| crystal | method | remark | Young's modulus E [GPa] |
|---|---|---|---|
| non-crystalline Al0.5C0.5 (2.236 g/cm3) | ML-r2SCAN+rVV10 | a learned potential made the glass | 161 |
| non-crystalline Ta0.3Sb0.1Se0.6 | ML-r2SCAN+rVV10 | a learned potential made the glass | 40.9 |
| non-crystalline Si0.41B0.4Hf0.19O1.8 | ML-r2SCAN+rVV10 | a learned potential made the glass | 55 |
| non-crystalline Hf0.89Al0.11OxNy (N/(N+O) = 0.37) | ML-r2SCAN+rVV10 | a learned potential made the glass | 166 |
| non-crystalline S9Sb12Si4Te75 | ML-r2SCAN+rVV10 | a learned potential made the glass | 19.2 |
| non-crystalline Hf0.64Nb0.36O2.18 | ML-r2SCAN+rVV10 | a learned potential made the glass | 120 |
| amorphous Si82Sc18 oxynitride with 45% N | ML-r2SCAN+rVV10 | a learned potential made the glass | 142 |
| non-crystalline Si0.57La0.27Te0.16O1.865 | ML-r2SCAN+rVV10 | a learned potential made the glass | 62 |